Machine-learning estimates, not calculations

monoclinic HfO2 (space group P21/c), As_Hf substitutional defect with the Si-on-Hf substitution as its nearest neighbour by surrogate HSE06 -> energy gain upon As_Hf(+1) + Si_Hf(+1) → As_Hf–Si_Hf(+2) 0.57 eV
diamond cubic Si, N_i-Na_i complex by ML-HSE06 -> pair binding energy at total charge 0 1.2 eV
wurtzite GaN (space group P63mc), Zn at a site normally held by Ga with a single Re atom replacing Ga as its nearest neighbour by ML-predicted HSE06 -> binding energy for E_F pinned at the conduction band's bottom -0.01 eV
4H-SiC, nearest-neighbor pair of interstitial Cl and B substituting for Si by ML-HSE06 -> energy lowering upon pairing, B_Si(0) + Cl_i(+1) → B_Si–Cl_i(+1) 1.59 eV